Q: What does ML-r2SCAN meta-GGA give for KRbLaAuF10 in C2/m?
A: The electron band mass is 11.4 m0.

Task: estimate the ML-r2SCAN+rVV10 result for K3PaPo2Te8Pb6 in C2/m.
Answer: electron band mass 6.4 m0

Q: What does ML-r2SCAN+rVV10 give for Sc2PS5 in P2/c?
A: The electron band mass is 1.41 m0.

Q: What does ML-r2SCAN+rVV10 give for LaClAt2 in P21?
A: The electron band mass is 12.5 m0.

Q: What does ML-r2SCAN+rVV10 give for Cu4OI2 in C2/m?
A: The electron band mass is 0.35 m0.

Task: estimate the ML-r2SCAN+U result for MgCoGe3O8 in C2/m.
Answer: electron band mass 0.35 m0

Q: What does ML-r2SCAN+rVV10 give for LaCl2F in P63/mmc?
A: The electron band mass is 18.8 m0.

Q: What does ML-r2SCAN+rVV10 give for (NH4)2TeCl6 in Fm-3m?
A: The electron band mass is 0.59 m0.

Q: What does ML-r2SCAN+rVV10 give for Mg6TeSe3S2 in R3m?
A: The electron band mass is 0.262 m0.

Q: What does ML-r2SCAN+rVV10 give for sodium antimonide in P-3c1?
A: The electron band mass is 0.113 m0.

Task: estimate the ML-r2SCAN meta-GGA result for Ra3HfNb4O15 in P4bm.
Answer: electron band mass 1.08 m0

Q: What does ML-r2SCAN+rVV10 give for ordered Sr0.5Ca0.5Po in R-3m?
A: The electron band mass is 0.36 m0.

Q: What does ML-r2SCAN+rVV10 give for CsPrZnSe3 in Cmcm?
A: The electron band mass is 0.58 m0.

Q: What does ML-r2SCAN+U give for Al2VO5 in C2/c?
A: The electron band mass is 4.8 m0.

Task: estimate the ML-r2SCAN+rVV10 result for BeZnPd2Br12 in P21/m.
Answer: electron band mass 1.67 m0

Q: What does ML-r2SCAN+U give for CaZr4O8 in F-43m?
A: The electron band mass is 1.77 m0.

Q: What does ML-r2SCAN meta-GGA give for H5C3N13O2 in R3m?
A: The electron band mass is 10.6 m0.

Task: estimate the ML-r2SCAN meta-GGA result for K2LiAs in P63/mmc.
Answer: electron band mass 0.204 m0

Task: estimate the ML-r2SCAN+U+rVV10 result for CsLi2MnCl6 in P1.
Answer: electron band mass 8.1 m0

Q: What does ML-r2SCAN meta-GGA give for KAgH2C8Cl4O8 in P2/c?
A: The electron band mass is 5.0 m0.

Task: estimate the ML-r2SCAN+U result for MgLaO(IO4) in C2/c.
Answer: electron band mass 1.70 m0

Task: estimate the ML-HSE06 with spin-orbit coupling where it matters, over all directions result for Zn2Sn3O8 in P63mc.
Answer: electron band mass 0.259 m0

Task: estimate the ML-r2SCAN meta-GGA result for K2Cu3O5N4 in Cc.
Answer: electron band mass 7.3 m0

Task: estimate the ML-r2SCAN meta-GGA result for Ba2HgTeO6 in Fm-3m.
Answer: electron band mass 0.187 m0